Neural-network predictions (not calculations)

TlPbO(AsO4) (C2/c, #15)
functional: ML-r2SCAN meta-GGA
hole effective mass along [001]: 0.9 m_0

TlC3ON3 (C2/c, #15)
functional: ML-r2SCAN meta-GGA
hole effective mass along [001]: 2.4 m_0

Sn5OS4 (I4, #79)
functional: ML-r2SCAN+rVV10
hole effective mass along [001]: 0.6 m_0

Sr11Au4O24 (I41/a, #88)
functional: ML-r2SCAN meta-GGA
hole effective mass along [001]: 9 m_0